Estimates for ideal, clean interfaces

cubic TlCl (110) with an orthorhombic Ir$_2$Si (010) overlayer by ML-r2SCAN+rVV10 (remark: this method failed a lab check: work of separation) -> work of separation 0.9 J/m²
cubic PmPo (100) with a cubic Fe$_3$Al (100) overlayer by ML-r2SCAN+rVV10 -> work of separation 2.01 J/m²
orthorhombic YScO$_3$ (100) with an orthorhombic CuTe (001) overlayer by ML-r2SCAN+rVV10 (remark: this method failed a lab check: work of separation) -> work of separation 0.39 J/m²
Sr (001) coating on OsB$_2$ (110) by ML-r2SCAN+rVV10 (remark: this method has passed no lab check, and failed one on pairs that react) -> work of separation 2.06 J/m²
Pnma LaYO3(100) on Pbam Bi2Al4O9(100) by ML-r2SCAN+rVV10 -> work of separation 0.47 J/m²
cubic Ca (100) with a tetragonal Hf$_3$Ge (100) overlayer by ML-r2SCAN+rVV10 -> work of separation 1.9 J/m²
tetragonal ZnP$_2$ (001) with a cubic HoTl (100) overlayer by ML-r2SCAN+rVV10 (remark: this method failed a lab check: work of separation) -> work of separation 2.18 J/m²
rhombohedral ZnSnF$_6$ (01-12) with a hexagonal Al$_5$C$_3$N (0001) overlayer by ML-r2SCAN+rVV10 -> work of separation 0.66 J/m²
I-43d Cu15Si4(100) on Pm-3m HfRu(100) by ML-r2SCAN+rVV10 -> work of separation 4.05 J/m²
monoclinic Ba$_2$Bi$_2$O$_5$ (10-1) with a cubic K$_2$O (111) overlayer by ML-r2SCAN+rVV10 -> work of separation 0.58 J/m²
cubic GaAs (111)B with a hexagonal TaB$_2$ (0001) overlayer by ML-r2SCAN+rVV10 (remark: this method failed a lab check: work of separation) -> work of separation 3.45 J/m²
rhombohedral Ba$_2$BiSbO$_6$ (0001) with an orthorhombic PtSi (100) overlayer by ML-r2SCAN+rVV10 (remark: this method failed a lab check: work of separation) -> work of separation 1.94 J/m²